Surrogate-model predictions

orthorhombic ScSi (010)/orthorhombic SrSn (111) interface / ML-predicted r²SCAN+rVV10 / W_sep: 1.26 J m-2
cubic YZn (110)/hexagonal Nb5N6 (0001) interface / ML-predicted r²SCAN+rVV10 / W_sep: 2.39 J m-2
cubic Bi4Si3O12 (110)/tetragonal AgTaF6 (001) interface / ML-predicted r²SCAN+rVV10 / W_sep: 0.62 J m-2
L12 HfIr3 (111)/fcc Pt (110) interface / ML-predicted r²SCAN+rVV10 / W_sep: 4.61 J m-2
P4/nmm LaOBr(001) on P-3m1 SrZn2As2(10-11) / ML-predicted r²SCAN+rVV10 / W_sep: 0.32 J m-2
Tl (0001) deposited on MoN-terminated MoN (11−20) (δ-MoN type) / ML-predicted r²SCAN+rVV10 (remark: this method has passed no lab check, and failed one on pairs that react) / W_sep: 1.52 J m-2
tetragonal TiAl3 (112)/rhombohedral NaHF2 (11-20) interface / ML-predicted r²SCAN+rVV10 (remark: this method failed a lab check: work of separation) / W_sep: 0.76 J m-2
trigonal Ti6O (0001)/trigonal V6C5 (0001) interface / ML-predicted r²SCAN+rVV10 / W_sep: 6.57 J m-2
orthorhombic V2B3 (111)/monoclinic As2Te3 (100) interface / ML-predicted r²SCAN+rVV10 (remark: this method failed a lab check: work of separation) / W_sep: 1.25 J m-2
rhombohedral RbLuSe2 (0001)/vacancy-ordered double perovskite Cs2ZrCl6 (110) interface / ML-predicted r²SCAN+rVV10 / W_sep: 0.22 J m-2
cubic TaIr3 (100)/cubic ThN (100) interface / ML-predicted r²SCAN+rVV10 / W_sep: 3.54 J m-2
Sb (0001) deposited on TaSi2 (0001) (C40 type) / ML-predicted r²SCAN+rVV10 (remark: this method has passed no lab check, and failed one on pairs that react) / W_sep: 1.22 J m-2
orthorhombic HfSi2 (010)/α-Cr2O3 (01-12) interface / ML-predicted r²SCAN+rVV10 (remark: this method failed a lab check: work of separation) / W_sep: 2.96 J m-2
P63/mmc PtSn(10-10) on I4/mcm Cr5B3(001) / ML-predicted r²SCAN+rVV10 / W_sep: 3.2 J m-2
Pnnm OsP2(001) on P42/mmc PtS(110) / ML-predicted r²SCAN+rVV10 / W_sep: 2.67 J m-2
Ce (001) deposited on Mo-terminated Mo3Si (001) (A15 type) / ML-predicted r²SCAN+rVV10 (remark: this method has passed no lab check, and failed one on pairs that react) / W_sep: 3.45 J m-2
cubic HfRu (110)/cubic HfW2 (110) interface / ML-predicted r²SCAN+rVV10 / W_sep: 4.84 J m-2
P-6m2 WC(10-10) on P63/mmc La(0001) / ML-predicted r²SCAN+rVV10 / W_sep: 3.7 J m-2
cubic MgPd (110)/monoclinic V2O5 (001) interface / ML-predicted r²SCAN+rVV10 (remark: this method failed a lab check: work of separation) / W_sep: 1.85 J m-2
hexagonal AlB2 (10-12)/α-W (110) interface / ML-predicted r²SCAN+rVV10 / W_sep: 4.08 J m-2
P4/mbm YB4(001) on P42/mnm MoO2(001) / ML-predicted r²SCAN+rVV10 / W_sep: 3.48 J m-2
hexagonal Ta2GaC (0001)/cubic AcH2 (111) interface / ML-predicted r²SCAN+rVV10 / W_sep: 2.33 J m-2
P4mm BaTiO3(110) on C2/m Gd3BiO3(100) / ML-predicted r²SCAN+rVV10 / W_sep: 1.79 J m-2
Pm-3m HoTl(111) on P63/mmc Zn(0001) / ML-predicted r²SCAN+rVV10 / W_sep: 1.81 J m-2
orthorhombic Sr2Si (100)/orthorhombic Pb3O4 (100) interface / ML-predicted r²SCAN+rVV10 / W_sep: 1.73 J m-2
α2-Ti3Al (10-10)/tetragonal Ag2BaGeS4 (110) interface / ML-predicted r²SCAN+rVV10 (remark: this method failed a lab check: work of separation) / W_sep: 2.52 J m-2
cubic CsHgF3 (100)/tetragonal SnO2 (100) interface / ML-predicted r²SCAN+rVV10 / W_sep: 1.18 J m-2
cubic FeNi3 (100)/tetragonal TiAl (110) interface / ML-predicted r²SCAN+rVV10 / W_sep: 4.86 J m-2
orthorhombic CaTiO3 (100)/cubic GaN (110) interface / ML-predicted r²SCAN+rVV10 / W_sep: 1.65 J m-2
orthorhombic Ru4Si3 (001)/orthorhombic ZrPtGe (001) interface / ML-predicted r²SCAN+rVV10 / W_sep: 3.6 J m-2
Au (001) deposited on AlN (11−20) (wurtzite type) / ML-predicted r²SCAN+rVV10 (remark: this method failed its lab check) / W_sep: 1.49 J m-2
R-3c LaAlO3(0001) on P212121 GeF2(101) / ML-predicted r²SCAN+rVV10 / W_sep: 1.3 J m-2